{"formula": "Sc9Ga3O2", "sg": "P-3m1", "xc": "ML-r2SCAN meta-GGA", "bulk modulus [GPa]": 93}
{"formula": "interface of Ba0.5Pb0.5SnO3 with PbTiO3 (substrate: PrScO3(001))", "xc": "an ML model of a dielectric-dependent hybrid + SOC", "remark": "this method failed a lab check", "VBM of the first layer relative to the second layer [eV]": -1.0}
{"formula": "HfGaW2", "sg": "Pnma", "xc": "ML-r2SCAN meta-GGA", "elastic shear modulus [GPa]": 88}
{"formula": "LaFeO3(100)/InGaO3(10-12) junction", "xc": "ML-r2SCAN+rVV10 with HSE06 band edges", "VBM of the film relative to the substrate [eV]": 1.2}
{"formula": "Ba2CeAg5S6", "sg": "C2/m", "xc": "ML-r2SCAN meta-GGA", "elastic shear modulus [GPa]": 21}
{"formula": "GaBO3(10-11)/Lu2Ti2O7(110) junction", "xc": "ML-r2SCAN+rVV10 with HSE06 band edges", "VBM of the film relative to the substrate [eV]": -0.7}
{"formula": "MgSnP2", "sg": "Pna2_1", "case": "phosphorus vacancy", "xc": "ML-DD-RSH-CAM", "remark": "further charges may be stable", "(0/−) defect level above the top of the valence band [eV]": 1.4}
{"formula": "amorphous Si50Co50 at 2.505 g/cm³", "xc": "ML-r2SCAN+rVV10", "remark": "a learned potential made the glass", "per-atom formation energy [eV per atom]": -0.1}
{"formula": "Ta6IrGa", "sg": "Pm-3", "xc": "ML-r2SCAN meta-GGA", "bulk modulus [GPa]": 227}
{"formula": "interface of In0.5Al0.5As0.5625P0.4375 with In0.75Al0.25As0.4375Sb0.5625 (substrate: InP(001))", "xc": "ML-HSE06 + SOC", "remark": "this method failed a lab check", "CBM of the second layer relative to the first layer [eV]": -0.2}
{"formula": "Ba3Sr7Zn15Cr14", "sg": "Pm", "xc": "ML-r2SCAN+rVV10", "formation enthalpy [eV per atom]": 0.0}
{"formula": "MgRu4P12", "sg": "Im-3", "xc": "ML-r2SCAN meta-GGA", "estimated band gap E_g [eV]": 0.0}
{"formula": "Sc4Ni2Ru", "sg": "R-3m", "xc": "ML-r2SCAN meta-GGA", "elastic shear modulus [GPa]": 46}
{"formula": "Ca7Zn3SeF17", "sg": "P-62m", "xc": "ML-HSE06 hybrid DFT", "estimated band gap E_g [eV]": 0.6}
{"formula": "HfN3 glass (2.890 g/cc)", "xc": "ML-r2SCAN+rVV10", "remark": "a learned potential made the glass", "per-atom formation energy [eV per atom]": -0.9}
{"formula": "Sb(0001) with a Ti8Se3(001) overlayer", "xc": "ML-r2SCAN+rVV10", "remark": "this method failed a lab check", "work of separation [J/m²]": 1.7}
{"formula": "Si–B–O–N glass (25.7 at.% Si, 18.6 at.% B, 8.4 at.% O and 47.3 at.% N)", "xc": "ML-r2SCAN with HSE06's shift", "remark": "a learned potential made the glass; this method failed a lab check", "estimated Tauc gap [eV]": 4.4}
{"formula": "Sc–Lu–O–N glass (23.8 at.% Sc, 17.2 at.% Lu, 53.6 at.% O and 5.3 at.% N)", "xc": "ML-r2SCAN with HSE06's shift", "remark": "a learned potential made the glass; this method failed a lab check", "estimated Tauc gap [eV]": 4.1}
{"formula": "P6S5", "sg": "P1", "xc": "ML-r2SCAN meta-GGA", "ion-clamped dielectric constant (r²SCAN)": 4.7}
{"formula": "interface of Si0.75Ge0.25 with Si0.8125Ge0.1875 (substrate: Si0.5Ge0.5(001))", "xc": "ML-HSE06 + SOC", "remark": "this method failed a lab check", "VBM of the first layer relative to the second layer [eV]": 0.0}
{"formula": "monoclinic HfZrO4(001) [ferroelectric hafnia (100)]/Ga4GeO8(20-1) junction", "xc": "ML-r2SCAN+rVV10 with HSE06 band edges", "VBM of the film relative to the substrate [eV]": 0.4}
{"formula": "amorphous Ge0.8Zr0.2O2 on top of 4H-SiC", "xc": "ML-r2SCAN with hybrid band edges", "remark": "a learned potential made the glass; this method failed a lab check", "CBM of the insulator relative to the semiconductor [eV]": 0.3}
{"formula": "FeRhAs", "sg": "P2_1/m", "xc": "ML-r2SCAN meta-GGA", "direction-averaged coefficient of linear thermal expansion (CLTE) at 300 K [10⁻⁶/K]": 14}
{"formula": "interface of InAs0.4375P0.5625 with Al0.4375Ga0.5625P0.5625Sb0.4375 (substrate: GaSb(001))", "xc": "ML-HSE06 + SOC", "remark": "this method failed a lab check", "CBM of the second layer relative to the first layer [eV]": 0.5}
{"formula": "LaSbSe", "sg": "Pnma", "xc": "ML-r2SCAN meta-GGA", "high-frequency dielectric constant ε_∞": 14}
{"formula": "LiCaLaF6", "sg": "P-1", "xc": "ML-r2SCAN meta-GGA", "average electron effective mass [mₑ]": 30}
{"formula": "Mg5In10Te2Se3S15", "sg": "Cm", "xc": "ML-HSE06 hybrid DFT", "high-frequency dielectric constant ε_∞": 6.0}
{"formula": "Cd(0001) on Sr2TiO4(001) (K2NiF4 structure)", "xc": "ML-r2SCAN+rVV10", "remark": "this method failed a lab check", "work of separation [J/m²]": 0.7}
{"formula": "BeFeZn", "sg": "Imma", "xc": "ML-r2SCAN meta-GGA", "ω_p [eV]": 4.2}
{"formula": "Ca3Mg7Cu4", "sg": "C2/m", "xc": "ML-r2SCAN meta-GGA", "estimated band gap E_g [eV]": 0.0}
{"formula": "Al–La–Si–Ta–O glass (13.9 at.% Al, 10.9 at.% La, 5.8 at.% Si, 5.8 at.% Ta and 63.5 at.% O)", "xc": "ML-r2SCAN meta-GGA", "remark": "a learned potential made the glass", "estimated energy gap including band tails [eV]": 4.2}
{"formula": "HfTa5Si", "sg": "P4/mmm", "xc": "ML-r2SCAN meta-GGA", "formation enthalpy [eV per atom]": -0.2}